Estimates, from a fitted model

Properties of intermetallic Fe7La4
ML-estimated formation energy: 0.07 eV per atom

If I recall correctly, cerium tin oxide (CeSn2O6) has an ML-estimated formation enthalpy of -2.51 eV per atom.